Calculated results with some random noise added

Calculations on Li(i) [+1] in GaSb (zinc-blende) with approximate r2SCAN yield a kinetic barrier to long-range diffusion (in all three dimensions) of 0.2 eV.
Calculations on migration of interstitial Br in CdTe in F-43m (zinc-blende, charge +1) with approximate HSE06 yield a diffusion barrier (in all three dimensions) of 0.51 eV.
Calculations on one Y atom in place of a host Al atom next to Hf substituting for Al in 2H-AlN with approximate HSE06 yield a binding energy (positive if they attract) (Hf_Al(-1) + Y_Al(0) → Hf_Al–Y_Al(-1)) of 0.24 eV.
With approximate HSE06, we obtain for a complex of As at a N site and substitutional Sc on the Ga sublattice in wurtzite GaN in P63mc a transition level above valence band (+1/0) of 0.88 eV.
Calculations on one Ca atom in place of a host Ga atom in the first coordination shell of an interstitial Li atom in β-Ga2O3 with approximate HSE06 yield a binding energy (attraction positive) for Ca_Ga(0) + Li_i(+1) → Ca_Ga–Li_i(+1) of 0.37 eV.
With approximate HSE06, we obtain for a vacancy on the arsenic site beside a Si_Al substitution in B3 AlAs (remark: Si_Al–v_As can rearrange into a lower defect) a binding energy (positive if they attract) (Si_Al(+1) + v_As(-1) + e⁻ → Si_Al–v_As(-1)) of 1.03 eV.
Calculations on Y on Zr's site next to a vacancy of O in monoclinic ZrO2 with approximate HSE06 (remark: at or just beyond a band edge in HSE06) yield a E(-1/-2) − E_VBM of 4.78 eV.
With approximate HSE06, we obtain for a cadmium atom occupying an indium site next to the phosphorus vacancy in zinc-blende InP a +2/0 thermodynamic level (from VBM) of 0.79 eV.
With approximate HSE06, we obtain for the Se monovacancy as a nearest neighbour of N on the Se sublattice in bulk 2H-WSe2 (remark: N_Se–v_Se(-2) has its parts in two layers) an energy gain upon N_Se(-1) + v_Se(-1) → N_Se–v_Se(-2) of -0.06 eV.
Calculations on interstitially diffusing Br in the +1 charge state in CaF2 (fluorite-type) with approximate HSE06 yield a rate-limiting migration barrier (in all three dimensions) of 1.44 eV.
Calculations on the nearest-neighbour configuration of interstitial H and the La-on-Zr substitution in HfZrO4 in Pc (an ordered alloy) with approximate HSE06 (remark: the host may rearrange around La_Zr–H_i(+2); the host may rearrange around La_Zr(+1)) yield a charge-conserving binding energy for La_Zr(+1) + H_i(+1) → La_Zr–H_i(+2) of 0.14 eV.
Calculations on the 1NN complex of a single Cu atom replacing Ga with substitutional Be on the Ga site in zinc-blende GaAs with approximate HSE06 yield an energy of the -2/-3 transition below the conduction band bottom of 0.7 eV.
Calculations on substitutional N on the O site immediately neighbouring Ta on the Hf sublattice in polar orthorhombic HfO2 in Pca21 with approximate HSE06 yield a transition level above valence band (+2/+1) of 1.45 eV.
Calculations on mobile interstitial Ge in charge state 0 in hafnon, HfSiO4 with approximate r2SCAN (remark: The lowest form's or the saddle's largest moves, in the smaller cell and then in HSE06, add up to over 0.8 Å, so HSE06's value is less sure) yield a migration barrier (along [0 0 1]) of 0.34 eV.
With approximate HSE06, we obtain for substitutional Zn on the Al sublattice next to a Cu atom at an interstitial site in α-Al2O3 (remark: the host may rearrange around Zn_Al–Cu_i(-2); Zn_Al–Cu_i can rearrange into a lower defect; the host may rearrange around Cu_i(-1)) an association energy for Zn_Al(-1) + Cu_i(-1) → Zn_Al–Cu_i(-2) of -0.1 eV.
Calculations on a complex of substitutional rhenium on the tungsten sublattice and a missing tungsten atom in bulk 2H-WS2 with approximate HSE06 (remark: the donor level of Re_W is probably too deep) yield a binding energy when E_F lies at the valence band's top of 0.04 eV.
With approximate HSE06, we obtain for Mg on Si's site next to interstitial C in 4H-SiC (remark: Mg_Si–C_i can rearrange into a lower defect) a complex binding energy, Mg_Si(-2) + C_i(0) → Mg_Si–C_i(-2) of 0.98 eV.
With approximate HSE06, we obtain for Mg substituting for C in the first coordination shell of Al substituting for C in diamond a binding energy (positive if they attract) (Al_C(-1) + Mg_C(+1) → Al_C–Mg_C(0)) of 3.77 eV.
Calculations on In in place of one Si atom next to a Si vacancy in Si-I with approximate HSE06 yield an equilibrium binding energy at mid-gap of 2.08 eV.
With approximate HSE06, we obtain for the B_N-C_N pair in h-BN a fixed-charge binding energy (q = -1) of -0.07 eV.
With approximate r2SCAN, we obtain for vanadium migration by the interstitial mechanism in Sc2O3 in Ia-3 (bixbyite, charge +2, unpaired electrons: 3) a barrier to long-range migration in three dimensions of 2.62 eV.
With approximate HSE06, we obtain for the Ga_In substitutional defect in the first coordination shell of the Zr-on-In substitution in bixbyite In2O3 a Fermi-level-dependent binding energy at mid-gap of -0.38 eV.
Calculations on Al(Nb) diffusing via V(Nb) in bcc Nb with approximate r2SCAN yield a migration energy (in all three dimensions) of 0.75 eV.
Calculations on C on Si's site next to N on O's site in α-quartz SiO2 with approximate HSE06 yield a transition level above valence band (0/-1) of 3.9 eV.
With approximate HSE06, we obtain for C substituting for As in the first coordination shell of a single As vacancy in zinc-blende BAs (remark: C_As–v_As(-1) can rearrange into a lower defect; C_As–v_As(-2) can rearrange into a lower defect; at or just beyond a band edge in HSE06) a -1/-2 ionization level above the VBM of 1.5 eV.
Calculations on Ge migration by the interstitial mechanism in ZnO in P63mc (wurtzite, charge +4) with approximate r2SCAN (remark: In r2SCAN a form with the displaced host atom further from the guest, or the host further rearranged, lies up to 0.5 eV below the lowest compact form) yield an energy barrier for diffusion (excluding formation) (within the (0 0 1) plane) of 1.12 eV.
With approximate HSE06, we obtain for Al on Mg's site next to F on O's site in MgO in Fm-3m a Fermi-level-dependent binding energy at the conduction band's bottom of 1.05 eV.
With approximate HSE06, we obtain for a nearest-neighbor pair of a F_O substitution and Al on the Zn site in crystalline InGaZnO4, with Ga and Zn ordered in rows a binding energy of the complex formed via Al_Zn(+1) + F_O(+1) → Al_Zn–F_O(+2) of -0.21 eV.
Calculations on interstitial Au in the +1 charge state in Y3Al5O12 in Ia-3d (garnet) with approximate r2SCAN yield a migration barrier (in all three dimensions) of 1.01 eV.
Calculations on the interstitial Au atom, q = +1 in ZrSiO4 (zircon-type) with approximate r2SCAN yield an energy barrier for diffusion (excluding formation) (along [0 0 1]) of 0.36 eV.
Calculations on interstitial Zn atoms, q = +2 in TiO2 in I41/amd (anatase) with approximate r2SCAN yield a migration barrier (in all three dimensions) of 0.14 eV.
Calculations on the nearest-neighbour configuration of the O vacancy and the O vacancy in hexagonal La2O3 with approximate HSE06 yield a transition level for -3/-4 relative to the VBM of 5.28 eV.